| Compound | Space group | System | Method | Remark | Result |
|---|---|---|---|---|---|
| AlAs0.75P0.25/Al0.8125Ga0.1875As heterojunction (substrate: GaAs(110)) | - | - | ML-HSE06 with spin–orbit coupling | this method failed a lab check | conduction band offset (Al0.8125Ga0.1875As relative to AlAs0.75P0.25) 0.2 eV |
| Fm-3m ThGe(100) on R-3m Ba3As2O8(0001) | - | - | ML-r²SCAN+rVV10 | this method failed a lab check | ideal work of separation 0.5 J m-2 |
| InGeSbS6 | #102 | (1 0 0) surface, from the bulk band edges | ML-r2SCAN meta-GGA | - | E_vac − E_VBM 6.7 eV |
| SrZn5Sb2P2 | P21 | - | ML-r²SCAN+rVV10 | - | E_f -0.4 eV/atom |
| Cs3Ti3CuS14 | #107 | missing S atom, in the growth that favours it most | ML-r²SCAN with HSE06 band edges | further charges may be stable | formation energy with the Fermi level at midgap 0.3 eV |
| Li2MgHfNb2W3O18 | P1 | - | ML-r2SCAN meta-GGA | - | shear elastic modulus 64 GPa |
| CaYAgS3 | #12 | P replacing S | ML-r²SCAN with HSE06 band edges | further charges may be stable | (-/0) CTL above the VBM 0.3 eV |
| Ba2IrCuN | P4/mmm | neutral Cu vacancy, Cu-rich | ML-r2SCAN meta-GGA | - | formation enthalpy 0.1 eV |
| Sr3Mo on amorphous HfO2 | - | - | ML-r2SCAN meta-GGA | a learned potential made the glass | work of separation W_sep without relaxation 2.7 J m-2 |
| CsCdHfF7 | #63 | - | ML-r2SCAN meta-GGA | - | E_f -3.5 eV/atom |
| body-centered cubic V | - | dilute Si impurity | ML-r2SCAN meta-GGA | - | solution energy relative to the elemental solute -1.6 eV |
| amorphous Se39Si13Sb7S21Te20 | - | - | an ML model of a learned potential | - | mass density 3.9 g/cm^3 |
| zinc oxide (000-1)/ZrIr3 interface | - | - | ML-r²SCAN with HSE06 band edges | this method failed a lab check | n-type SBH 0.2 eV |
| tin monoxide monolayer contacted by copper(100) | - | - | ML-r²SCAN+rVV10 with HSE06 band edges | this method failed a lab check | n-type SBH 1.6 eV |
| Cs3YCd3SnTe8 | #4 | - | ML-r²SCAN+rVV10 | - | hole effective mass 0.9 m₀ |
| Sr2BN2Cl | #61 | - | ML-r2SCAN meta-GGA | - | hole effective mass 6 m₀ |